Predictions of a model fitted to DFT for real and hypothetical materials (not simulated directly).

AgUO2(BO3) in Pbcm / ML-hybrid DFT (HSE06) / predicted band gap 3.29 eV
(11-20) Ho3BiO6 surface in R-3 / ML-DFT (r2SCAN) / surface energy σ 0.97 J m-2
IrSn on ZnSe(001) / ML-r2SCAN with HSE06 band edges (remark: this method failed a lab check) / Ec − EF at the interface 1.17 eV
Mg3Zr4Ag4P4O25 in P2_13 / ML-DFT (r2SCAN) / predicted band gap 0.99 eV
Cs2CdGeTe4 in C2/c / ML-r2SCAN+rVV10 / modulus of rigidity 6.6 GPa
Ag2CaSnTe3S in Cm, neutral calcium vacancy, calcium chemical potential at its upper limit / ML-r2SCAN+rVV10 / formation energy 4.81 eV
Ba3AcNp2O9 in Cm / ML-hybrid DFT (HSE06) / predicted band gap 2.85 eV
amorphous Ge-S-Te (30 at.% S and 22 at.% Te, balance Ge) / ML-r2SCAN+rVV10 (remark: a learned potential made the glass) / mass density 4.49 g/cm³
Hf2Co in I4/mmm, neutral Co vacancy, Co-rich / ML-DFT (r2SCAN) / formation energy 1.76 eV
K3IO5 in P-1 / ML-r2SCAN0 / ε_inf 2.41
amorphous Se-In-Ga-Cu (17 at.% In, 10 at.% Ga and 10 at.% Cu, balance Se) / ML-DFT (r2SCAN) (remark: a learned potential made the glass) / static relative permittivity 15.9
Rb4CeNp3S8 in R-3m / ML-DFT (r2SCAN) / r2SCAN-calculated ε_inf 5.41